Values estimated by a neural network (not first-principles results)

Cd0.3125Mg0.6875S0.1875Te0.8125/In0.75Al0.25As0.125Sb0.875 heterojunction grown on Cd0.3125Mg0.6875S0.1875Te0.8125(001) | ML-HSE06 + SOC (remark: this method failed a lab check) | VBO (Cd0.3125Mg0.6875S0.1875Te0.8125 relative to In0.75Al0.25As0.125Sb0.875): -1.18 eV
1L indium monoselenide/copper(110) interface | ML-r²SCAN+rVV10 | W_ad (unrelaxed): 0.86 J/m^2
amorphous Ta54La46 oxynitride with 26% N | ML-r²SCAN (remark: a learned potential made the glass) | predicted E_g (with band tails): 3.03 eV
MgGeN2 (space group Pna21), (100) surface | an ML model of the study of adsorption in HSE06+D4 (starting from r²SCAN's structures) | sulfur adsorption energy E_ads at the HSE06-D4 level: -0.72 eV
NbRh on In2AsP(001) | ML-r²SCAN | specific interface energy γ_i: 0.26 J/m^2
1L gallium telluride/cobalt disilicide (110) interface | ML-r²SCAN+rVV10 with HSE06 band edges (remark: this method failed a lab check) | electron Schottky barrier: 0.64 eV
Rb4H2BrCl (space group P2/m) | ML-r²SCAN+rVV10 | effective hole mass: 10.6 m0
ω-Hf, dilute-limit Cu incorporation | ML-r²SCAN | dissolution energy from the elemental solute: 0.66 eV
Ta4Mo3Mn (space group P4/mmm), (100) surface | ML-r²SCAN | surface energy γ: 3.08 J/m^2
Ho2Sn2O7 pyrochlore, temperature: 300 | ML-r²SCAN+rVV10 | isotropic average of the lattice thermal conductivity tensor at room temperature without isotopic disorder (phonon Boltzmann equation, r2SCAN meta-GGA): 3.5 W/mK
SnSeO3 (space group P2/c) | ML-r²SCAN0 | formation energy per atom: -1.12 eV per atom
1L α-In2Se3 (tetrahedral indium down)/iridium(100) interface | ML-r²SCAN+rVV10 | W_ad (unrelaxed): 2.89 J/m^2
Na2Ta3N4 (space group P-3m1) | ML-r²SCAN | K_0: 129 GPa
triclinic Ca2PdTiC2O10 (space group P-1, No. 2) | ML-r²SCAN | predicted bandgap energy: 1.45 eV
monoclinic Ca16Zr15WO48 (space group Pc, No. 7) | ML-r²SCAN | formation energy per atom: -3.50 eV per atom
rhombohedral Al6Ga7BiP14 (space group R3, No. 146) | ML-r²SCANh | predicted bandgap energy: 1.00 eV
interface between RhTa and a-SiO2 | ML-r²SCAN (remark: a learned potential made the glass; this method failed a lab check) | effective work function (EWF): 4.18 eV
hexagonal MnMoS4 (space group P-6m2, No. 187), T/K = 300 | ML-r²SCAN+rVV10 | isotope-pure lattice thermal conductivity (LTC): 69 W/mK
hexagonal Be17Al11Cr2Ga3(0001) surface (space group P-6m2, No. 187) | ML-r²SCAN | surface energy γ: 1.08 J/m^2
F-43m GaAs(100) on R-3m NaLuS2(10-11) | ML-r²SCAN+rVV10 with HSE06 band edges | VBO (GaAs relative to NaLuS2): 1.98 eV
Ba2RuPd3Si4 (space group P-4m2) | ML-r²SCAN | K_0: 82 GPa
film of monoclinic bismuth oxide (010) on rhombohedral magnesium titanate (01-12) | ML-r²SCAN+rVV10 with HSE06 band edges | VBO (Bi2O3 relative to MgTiO3): 1.35 eV
U3PSe2 (space group C2/c) | ML-r²SCAN+rVV10 | formation energy per atom: -1.43 eV per atom
amorphous Sr60Al36Si4 oxide | ML-r²SCAN (remark: a learned potential made the glass) | ΔE_f: -3.12 eV per atom